Output of a DFT surrogate for possibly hypothetical materials:

We ran ML-DFT (r2SCAN) on YNp2O6 in P-1, #2 and found that its bulk elastic modulus is 176 GPa.

When Sc3CoC4 in C2/m, #12 is calculated with ML-DFT (r2SCAN), the bulk elastic modulus is 180 GPa.

When Y8Hf8Sn7Ge7 in P-3m1, #164 is calculated with ML-DFT (r2SCAN), the bulk elastic modulus is 89 GPa.

When Pb2LaAl3O8 in Pn-3m, #224 is calculated with ML-DFT (r2SCAN), the bulk elastic modulus is 102 GPa.

When Cu5FeSc2Ga3LaO13 in P3m1, #156 is calculated with ML-r2SCAN+U, the bulk elastic modulus is 158 GPa.

When NaSb2Te2 in Immm is calculated with ML-r2SCAN+rVV10, the bulk elastic modulus is 36.5 GPa.

When In5ZnGa6 in Immm, #71 is calculated with ML-DFT (r2SCAN), the bulk elastic modulus is 48.6 GPa.

When Er2PdAl3 in R-3m, #166 is calculated with ML-DFT (r2SCAN), the bulk elastic modulus is 100 GPa.

We ran ML-r2SCAN+U on ZnTiO3 (zinc metatitanate) in Imma, #74 and found that its bulk elastic modulus is 179 GPa.

We ran ML-DFT (r2SCAN) on V2Co2Zn in P4/mbm, #127 and found that its bulk elastic modulus is 179 GPa.

When Zn11In3 in Immm, #71 is calculated with ML-DFT (r2SCAN), the bulk elastic modulus is 65 GPa.

When YSc6Cu4Sn7 in P1, #1 is calculated with ML-DFT (r2SCAN), the bulk elastic modulus is 82 GPa.